Estimates for ideal, clean interfaces

Compound	Theory	Remark	Separation work [J m-2]
TiO<sub>2</sub> (101) [I4<sub>1</sub>/amd] with a hexagonal Zr (10-10) overlayer	ML-predicted r2SCAN+rVV10	this method failed a lab check: work of separation	2.93
P-62m Pd2Ge(11-21) on Im-3m V(110)	ML-predicted r2SCAN+rVV10	-	4.13
P-4m2 CdZnTe2(112) [zincblende (110)] on P21/m V2O5(001)	ML-predicted r2SCAN+rVV10	-	0.47
cubic MgAu (100) with a Co2Si-type Ni<sub>2</sub>Ge (100) overlayer	ML-predicted r2SCAN+rVV10	-	2.47